Compound; Method; Electron Schottky barrier [eV]
osmium (0001)/barium tungstate (101); ML-r2SCAN+rVV10 with HSE06 band edges; 2.52
gold (111)/zinc tungstate (010); ML-r2SCAN+rVV10 with HSE06 band edges; 1.33
TiN(001) on BaO(001) (rock salt structure); ML-r2SCAN+rVV10 with HSE06 band edges; 0.32
aluminum (001)/zirconium silicate (100); ML-r2SCAN+rVV10 with HSE06 band edges; 1.48
Ag(111) on NaTaO3(001) (orthorhombic perovskite structure); ML-r2SCAN+rVV10 with HSE06 band edges; 0.27
aluminum (111)/yttrium orthosilicate (001); ML-r2SCAN+rVV10 with HSE06 band edges; 2.38
lead (111)/zinc metatitanate (0001); ML-r2SCAN+rVV10 with HSE06 band edges; 1.83
sodium (110)/copper aluminum oxide (01−12); ML-r2SCAN+rVV10 with HSE06 band edges; 0.85
copper (001)/barium tungstate (001); ML-r2SCAN+rVV10 with HSE06 band edges; 1.86
V(110) on SrF2(111) (fluorite structure); ML-r2SCAN+rVV10 with HSE06 band edges; 2.35
Pb(001) on LaInO3(001) (orthorhombic perovskite structure); ML-r2SCAN+rVV10 with HSE06 band edges; 1.46
palladium (111)/barium tungstate (001); ML-r2SCAN+rVV10 with HSE06 band edges; 2.66
Ni(001) on ZnO(10−10) (wurtzite structure); ML-r2SCAN+rVV10 with HSE06 band edges; 0.25
CuPd (110)/calcium tungstate (001); ML-r2SCAN+rVV10 with HSE06 band edges; 1.49
potassium (110)/corundum-structured alumina (01−12); ML-r2SCAN+rVV10 with HSE06 band edges; 2.75
gold (111)/magnesium fluoride (100); ML-r2SCAN+rVV10 with HSE06 band edges; 3.25
Al3Sc(111) on KCl(001) (rock salt structure); ML-r2SCAN+rVV10 with HSE06 band edges; 2.63
CuPd (110)/barium fluoride (110); ML-r2SCAN+rVV10 with HSE06 band edges; 4.18
bismuth (0001)/zinc blende-structured boron nitride (110); ML-r2SCAN+rVV10 with HSE06 band edges; 2.21
rhodium (001)/Li-terminated lithium aluminate (101); ML-r2SCAN+rVV10 with HSE06 band edges; 2.84
Ga(010) on CaF2(111) (fluorite structure); ML-r2SCAN+rVV10 with HSE06 band edges; 3.90
Li(110) on LiTaO3(10−10) (lithium niobate structure); ML-r2SCAN+rVV10 with HSE06 band edges; 0.42
chromium (110)/strontium stannate (001); ML-r2SCAN+rVV10 with HSE06 band edges; -0.25
Cu3Au (111)/tantalum(V) nitride (011); ML-r2SCAN+rVV10 with HSE06 band edges; 0.14
ruthenium aluminide (110)/yttrium fluoride (001); ML-r2SCAN+rVV10 with HSE06 band edges; 4.10
tin (100)/TiO2-terminated barium titanate (001); ML-r2SCAN+rVV10 with HSE06 band edges; -0.04
antimony (0001)/calcium zirconate (001); ML-r2SCAN+rVV10 with HSE06 band edges; 2.62
aluminum (111)/YLF (112); ML-r2SCAN+rVV10 with HSE06 band edges; 3.26
Au(111) on Bi2O3(−101) (bismite structure); ML-r2SCAN+rVV10 with HSE06 band edges; 2.07
Bi(0001) on In2O3(11−20) (corundum structure); ML-r2SCAN+rVV10 with HSE06 band edges; -0.42
Zn(0001) on CaF2(111) (fluorite structure); ML-r2SCAN+rVV10 with HSE06 band edges; 3.68
molybdenum (110)/Sr-terminated strontium hafnate (101); ML-r2SCAN+rVV10 with HSE06 band edges; 1.79